Rough figures, taken from calculations and perturbed at random

α-Al2O3, O-site C neighboring the H interstitial | approximate HSE06 (remark: C_O–H_i(+7) may not be converged; C_O–H_i(+5) may not be converged; the host may rearrange around C_O–H_i(+5)) | transition level above valence band (+7/+5): 0.38 eV
β-Si3N4 (space group P63/m), C on N's site | approximate HSE06 | transition level above valence band (0/-1): 2.18 eV
sphalerite ZnTe, Te-site Cl neighboring Te-site Cl | approximate HSE06 (remark: the host may rearrange around Cl_Te–Cl_Te(0)) | transition level above valence band (+2/0): 1.37 eV
m-HfO2, O-site S neighboring Hf-site W | approximate HSE06 (remark: some electrons of S_O–W_Hf(-3) may be the host's own; a level of S_O–W_Hf may be missing) | transition level above valence band (-1/-3): 5.37 eV
cassiterite (SnO2), Sn-site Zn neighboring Sn-site Zn | approximate HSE06 (remark: the host may rearrange around Zn_Sn–Zn_Sn(+2); the host may rearrange around Zn_Sn–Zn_Sn(0)) | transition level above valence band (+2/0): -0.31 eV
wurtzite BeO, Be-site B neighboring Be-site B | approximate HSE06 | transition level above valence band (-1/-2): 7.9 eV
4H-SiC (space group P6_3mc), C on the Si site neighboring Si on the C site | approximate HSE06 | transition level above valence band (+1/0): 0.2 eV
zinc-blende InP (space group F-43m), Be on In's site next to Mg on In's site | approximate HSE06 | transition level above valence band (0/-2): 0.46 eV
zinc-blende AlAs (space group F-43m), As-site O neighboring a missing As atom | approximate HSE06 (remark: the host may rearrange around O_As–v_As(+2); O_As–v_As can rearrange into a lower defect; at or just beyond a band edge in HSE06) | transition level above valence band (+4/+2): -0.37 eV
monoclinic Ga2O3, O-site C neighboring Ga-site Si | approximate HSE06 (remark: C_O–Si_Ga(+5) may not be converged) | transition level above valence band (+5/+1): 2.36 eV
monoclinic ZrO2 (space group P2_1/c), O-site Cl neighboring Zr-site Sr | approximate HSE06 (remark: Cl_O–Sr_Zr(+1) has rearranged away from the named sites; the host may rearrange around Cl_O–Sr_Zr(+1)) | transition level above valence band (+1/-1): 0.97 eV
C (space group Fd-3m), substitutional O neighboring substitutional P | approximate HSE06 | transition level above valence band (+2/+1): 0.86 eV
ZB GaAs, Ga-site Be neighboring Ga on the As site | approximate HSE06 | transition level above valence band (+1/0): 0.32 eV
2H-WS2 (space group P63/mmc), N on S's site next to N on S's site | approximate HSE06 (remark: N_S–N_S(-1) has its parts in two layers; N_S–N_S(-2) has its parts in two layers) | transition level above valence band (-1/-2): -0.02 eV
cubic Sc2O3, missing O atom | approximate HSE06 (remark: at or just beyond a band edge in HSE06) | transition level above valence band (-1/-2): 5.43 eV
HfSiO4 (space group I4_1/amd), missing O atom | approximate HSE06 | transition level above valence band (0/-2): 6.54 eV
alpha-quartz GeO2, Ge-site Al neighboring a missing O atom | approximate HSE06 (remark: a lower state of Al_Ge–v_O(+2) may be missing) | transition level above valence band (+2/+1): 0.25 eV
A-type La2O3, La-site Ge | approximate HSE06 | transition level above valence band (+1/-1): 3.35 eV
alpha-quartz SiO2 (space group P3221), Mg on Si's site next to Mg on Si's site | approximate HSE06 (remark: Mg_Si–Mg_Si can rearrange into a lower defect) | transition level above valence band (0/-1): 3.3 eV
c-BN, missing N atom | approximate HSE06 (remark: v_N can rearrange into a lower defect) | transition level above valence band (+2/+1): 1.29 eV
wurtzite GaN (space group P63mc), F on N's site next to Sn on Ga's site | approximate HSE06 | transition level above valence band (+3/+1): 1.2 eV
HfZrO4 (space group Pc), O-site C neighboring Hf-site W, long-range-ordered alloy | approximate HSE06 (remark: the host may rearrange around C_O–W_Hf(+6); C_O–W_Hf(+6) may not be converged) | transition level above valence band (+6/0): 1.7 eV
zinc-blende SiGe (space group F-43m), missing Ge atom neighboring the H interstitial, long-range-ordered alloy | approximate HSE06 (remark: v_Ge–H_i(0) can rearrange into a lower defect; v_Ge–H_i(-1) can rearrange into a lower defect) | transition level above valence band (0/-1): 0.1 eV
c-In2O3, F interstitial | approximate HSE06 (remark: F_i(+1) can rearrange into a lower defect; F_i can rearrange into a lower defect) | transition level above valence band (+1/0): 0.51 eV